Estimates from a network trained on simulations for possibly hypothetical materials.

ML-r2SCAN+rVV10 run on chromium(110) on a sodium oxide (110) (antifluorite structure) substrate (remark: this method failed a lab check) finished: interfacial cleavage energy = 1.72 J/m2
ML-r2SCAN run on CuNi2S4 (space group Fd-3m) finished: E_f = -0.42 eV atom⁻¹
ML-r2SCAN+rVV10 run on trigonal SrZn2P2(10-11) deposited on cubic Pd3Sn(110) (remark: this method failed a lab check) finished: work of separation (WoS) = 2.12 J/m2
ML-r2SCAN+rVV10 run on double-layer Sb3AlSe8 (remark: this method failed a lab check) finished: reversible work of separation per unit interface area = 0.300 J/m2
ML-r2SCAN run on ordered Ba0.5Ca0.5Pd2Si2 (space group P4/mmm), (0 0 1) surface plane finished: surface energy γ = 0.84 J/m2
ML-r2SCAN+rVV10 run on a-Mg20.9Si10.2La7.6Hf5.8O37.7N17.8 (remark: a learned potential made the glass) finished: Young's modulus = 118 GPa
ML-r2SCAN+rVV10 with HSE06 band edges run on AgIn3P2Se2 (space group P-4m2), C on P's site, in the growth that favours it most (remark: further charges may be stable) finished: E_form (EF at midgap) = 2.96 eV
ML-r2SCAN run on Na4H3I (space group R-3m) finished: effective mass (holes) = 1.80 m_e
ML-r2SCAN run on O3RhYb (space group Cmcm), (0 1 0) surface plane finished: WF = 4.66 eV
ML-r2SCAN with hybrid band edges run on gallium nitride–a-Si0.7Nb0.3O1.84N0.2 interface (remark: a learned potential made the glass; this method failed a lab check) finished: conduction band discontinuity (barrier for electrons) = 1.76 eV
ML-r2SCAN run on Cu4Hf2Si4Sn (space group Immm) finished: plasma energy ħω_p = 3.76 eV
ML-r2SCAN+rVV10 run on amorphous 65.8TeO2-23.5Y2O3-10.7In2O3 (mol%) (remark: a learned potential made the glass) finished: ΔE_form = -2.16 eV atom⁻¹
ML-r2SCAN+rVV10 run on tin(100) on an yttrium oxyfluoride (0001) (rhombohedral oxyfluoride structure) substrate (remark: this method failed a lab check) finished: interfacial cleavage energy = 0.31 J/m2
ML-r2SCAN+rVV10 with HSE06 band edges run on monolayer Bi2Se3 on RhTe2 (remark: this method failed a lab check) finished: electron injection barrier = -0.38 eV
ML-r2SCAN+rVV10 run on amorphous Hf0.7Y0.25Sr0.05O1.666N0.106 (remark: a learned potential made the glass) finished: Young's modulus = 133 GPa
ML-r2SCAN+rVV10 run on Pnnm OsAs2(010) on Pbam Bi2Al4O9(010) (remark: this method failed a lab check) finished: work of separation (WoS) = 0.35 J/m2
ML-r2SCAN run on C2CaMgO24Ta8 (space group P2/c), (1 0 0) surface plane finished: ionization potential (IP) = 6.80 eV
ML-HSE06 run on C5H9ErN2O8 (space group C222_1) (remark: 4f levels left out) finished: estimated band gap = 6.49 eV
ML-r2SCAN+rVV10 with HSE06 band edges run on monoclinic LSO(10-1) with a cubic cesium lead chloride (100) overlayer finished: valence band lineup (CsPbCl3 measured from Lu2SiO5) = 2.58 eV
ML-r2SCAN run on amorphous 37.9La2O3-31.7CaO-30.3BaO (mol%) (remark: a learned potential made the glass) finished: εs = 20.7
ML-r2SCAN+rVV10 with HSE06 band edges run on cubic barium selenide (100) with an orthorhombic rubidium trisulfide (010) overlayer finished: valence band lineup (Rb2S3 measured from BaSe) = 0.02 eV
ML-r2SCAN run on AlCuLiTi (space group F-43m) finished: bulk modulus B0 = 101 GPa
ML-r2SCANh run on ordered Mg0.75Zn0.25O (space group Pmmm) finished: estimated band gap = 4.79 eV
ML-r2SCAN run on O6Sn2TiV (space group P-6m2) finished: E_f = -2.23 eV atom⁻¹